## N₁₄H₁₉BrO₄ (P2₁)
ML-r²SCAN+rVV10 results
hole mass: 16.6 m_e

## NbNa₂FrS₄ (P4/mcc)
ML-r²SCAN+rVV10 results
hole mass: 1.83 m_e

## TlCd4InB2O10 (C2/m)
ML-r2SCAN results
hole mass: 2.58 m_e

## CaTi2F10 (C2/c)
ML-r2SCAN results
hole mass: 21.2 m_e

## Ta₃RhO₉ (P3̄m1)
ML-r2SCAN results
hole mass: 3.6 m_e

## B15H14N2OSe (P-1)
ML-r²SCAN+rVV10 results
hole mass: 11.1 m_e

## TaSrTlSe₄ (P2₁/m)
ML-r²SCAN+rVV10 results
hole mass: 1.05 m_e

## InScMnTe₃ (Cmcm)
ML-r²SCAN+rVV10 results
hole mass: 0.50 m_e